1. RhGa contact to gallium nitride (0001): ML-r2SCAN interface energy per unit area 1.78 J/m²
2. HfNi2Si2 contact to boron arsenide (001): ML-r2SCAN interface energy per unit area 1.29 J/m²
3. IrGe contact to indium arsenide (110): ML-r2SCAN interface energy per unit area 0.87 J/m²
4. copper diselenide contact to gallium nitride (0001): ML-r2SCAN interface energy per unit area 1.14 J/m²
5. tantalum contact to Ga2AsP(110): ML-r2SCAN interface energy per unit area 0.13 J/m²
6. ZrGe on AlAs(001): ML-r2SCAN interface energy per unit area 0.70 J/m²
7. TiNi on 3C-SiC(001): ML-r2SCAN interface energy per unit area 1.28 J/m²
8. Gd3Si5 contact to β-Ga2O3(100): ML-r2SCAN interface energy per unit area -2.90 J/m²